Surrogate-model predictions

zinc-blende InP, complex of beryllium at the indium position and the sodium interstitial; ML-predicted HSE06; binding energy (positive if they attract) (Be_In(-1) + Na_i(+1) → Be_In–Na_i(0)): 0.39 eV
bromellite (BeO), complex of sodium at the beryllium position and the nitrogen interstitial; surrogate HSE06; binding energy (positive if they attract) (Na_Be(-1) + N_i(-1) → Na_Be–N_i(-2)): -0.5 eV
cubic BAs (space group F-43m), Ta on B's site next to a vacancy of B; ML-estimated HSE06; binding energy (positive if they attract) (Ta_B(+1) + v_B(0) → Ta_B–v_B(+1)): 1.69 eV
monoclinic HfO2, complex of carbon at the hafnium position and sulfur at the oxygen position; estimated HSE06; binding energy (positive if they attract) (C_Hf(0) + S_O(0) → C_Hf–S_O(0)): 2.68 eV
4H-SiC (space group P63mc), Mg on Si's site next to interstitial N; ML-estimated HSE06; binding energy (positive if they attract) (between neutral defects): 2.4 eV
InGaZnO4 (space group P2/m), complex of antisite gallium on the oxygen sublattice and strontium at the indium position, modeled as an ordered alloy; ML-predicted HSE06; binding energy (positive if they attract) (between neutral defects): 2.69 eV
hexagonal BN, complex of antisite boron on the nitrogen sublattice and the manganese interstitial; ML-predicted HSE06; binding energy (positive if they attract) (Fermi level at mid-gap): 3.65 eV
zinc-blende SiGe (space group F-43m), complex of palladium at the germanium position and vanadium at the silicon position, modeled as an ordered alloy; ML-predicted HSE06; binding energy (positive if they attract) (Pd_Ge(-1) + vanadium_Si(0) → Pd_Ge–vanadium_Si(-1)): 0.87 eV
hexagonal La2O3, complex of nitrogen at the oxygen position and the chromium interstitial; surrogate HSE06; binding energy (positive if they attract) (N_O(0) + Cr_i(+3) → N_O–Cr_i(+3)): 1.07 eV
low quartz (SiO2), complex of fluorine at the oxygen position and sodium at the silicon position; surrogate HSE06 (remark: shallow levels aren't counted); transition level above valence band (+2/+1): 0.39 eV
beta-Ga2O3, complex of lanthanum at the gallium position and a vacancy on the gallium sublattice; estimated HSE06; binding energy (positive if they attract) (La_Ga(0) + v_Ga(-3) → La_Ga–v_Ga(-3)): 0.66 eV
HfZrO4 (space group Pc), complex of zinc at the zirconium position and the sodium interstitial, modeled as an ordered alloy; ML-HSE06 (remark: shallow levels aren't counted); transition level above valence band (+2/+1): 0.4 eV
α-GaN, complex of tin at the gallium position and the vanadium interstitial; surrogate HSE06; binding energy (positive if they attract) (Fermi level at the conduction band's bottom): 0.37 eV
2H-MoS2, complex of carbon at the molybdenum position and tin at the molybdenum position; estimated HSE06; binding energy (positive if they attract) (C_Mo(-1) + Sn_Mo(-1) → C_Mo–Sn_Mo(-2)): 0.51 eV
β-Si3N4, complex of oxygen at the nitrogen position and sulfur at the nitrogen position; ML-estimated HSE06; binding energy (positive if they attract) (O_N(+1) + S_N(+1) → O_N–S_N(+2)): -0.46 eV
bixbyite Sc2O3 (space group Ia-3), migration of the Mn_Sc–V_Sc pair, charge state +1; ML-predicted HSE06; migration barrier: 2.73 eV
diamond-cubic Si (space group Fd-3m), migration of the aluminum interstitial, charge state 0; surrogate r2SCAN; migration barrier: 1.34 eV
wurtzite AlN (space group P63mc), complex of lanthanum at the aluminum position and silicon at the aluminum position; ML-HSE06; binding energy (positive if they attract) (La_Al(0) + Si_Al(+1) + e⁻ → La_Al–Si_Al(0)): 0.49 eV
HfSiO4 (space group I41/amd), Cu on Si's site next to Ti on Hf's site; estimated HSE06 (remark: shallow levels aren't counted); transition level above valence band (-3/-4): 5.12 eV
monoclinic ZrO2, complex of nitrogen at the oxygen position and tin at the zirconium position; ML-predicted HSE06; binding energy (positive if they attract) (N_O(-1) + Sn_Zr(0) → N_O–Sn_Zr(-1)): 0.3 eV
zinc-blende GaP (space group F-43m), S on P's site next to interstitial Fe; surrogate HSE06 (remark: shallow levels aren't counted); transition level above valence band (+2/+1): 0.59 eV
SrTiO3 (space group I4/mcm), Ta migration by the interstitial mechanism, tetragonal, charge +2; ML-predicted HSE06; migration barrier: 2.26 eV
2H-WS2 (space group P63/mmc), interstitial H next to interstitial Na; ML-predicted HSE06; binding energy (positive if they attract) (between neutral defects): 1.33 eV
C (space group Fd-3m), B on C's site next to interstitial O; ML-predicted HSE06; binding energy (positive if they attract) (B_C(-1) + O_i(-2) → B_C–O_i(-3)): -1.49 eV
diamond-cubic Ge (space group Fd-3m), complex of substitutional indium and substitutional silicon; surrogate HSE06; binding energy (positive if they attract) (Fermi level at mid-gap): 0 eV
cubic CeO2, complex of rhenium at the cerium position and a native cerium interstitial; estimated HSE06 (remark: shallow levels aren't counted); transition level above valence band (+4/+3): 2.45 eV
rutile SnO2 (space group P42/mnm), Sr on Sn's site next to Zn on Sn's site; estimated HSE06 (remark: shallow levels aren't counted); transition level above valence band (0/-1): 1.09 eV
bixbyite In2O3 (space group Ia-3), Mg on In's site next to interstitial O; ML-predicted HSE06; binding energy (positive if they attract) (Mg_In(-1) + O_i(0) → Mg_In–O_i(-1)): 0.45 eV
zinc-blende CdTe, complex of zinc at the cadmium position and the potassium interstitial; ML-HSE06; binding energy (positive if they attract) (Fermi level at the conduction band's bottom): 0.07 eV
α-Al2O3 (space group R-3c), complex of iron at the aluminum position and titanium at the aluminum position; estimated HSE06; binding energy (positive if they attract) (between neutral defects): 0.62 eV
fluorite-type CaF2 (space group Fm-3m), migration of the tantalum interstitial, charge state +2; ML-predicted r2SCAN; migration barrier: 2.2 eV
cubic Y2O3, complex of calcium at the yttrium position and magnesium at the yttrium position; surrogate HSE06; binding energy (positive if they attract) (Ca_Y(0) + Mg_Y(+1) → Ca_Y–Mg_Y(+1)): 0.85 eV